Compound; Space group; Functional; Bulk modulus [GPa]
Cu3Ga; No. 123; ML-r²SCAN; 148
Mo7Rh56Au; No. 186; ML-r²SCAN; 289
Ti3ZnSnIr2Pt; No. 139; ML-r²SCAN; 191
Y5Pa2SnBr; No. 193; ML-r²SCAN; 58
Y2SeAlC; P4/mmm; ML-r²SCAN; 95
Y2ScGe; No. 15; ML-r²SCAN; 60
Rb2Nb6PbCl18; No. 148; ML-r²SCAN+U; 26
Ga13Fe3Co8Ni10; No. 156; ML-r²SCAN; 173
Y7Nb32AlGe7As; Cmmm; ML-r²SCAN; 136
GdW2; No. 141; ML-r²SCAN; 152
Sc10NiB3Au6; No. 65; ML-r²SCAN; 112
HfMnGa; No. 74; ML-r²SCAN; 107
HfCo4Rh; F-43m; ML-r²SCAN; 206
BaTh2PtMn; No. 123; ML-r²SCAN; 53
CrSnPtZn; No. 216; ML-r²SCAN; 127
SrLa3Co2Cr2O12; No. 21; ML-r²SCAN+U; 184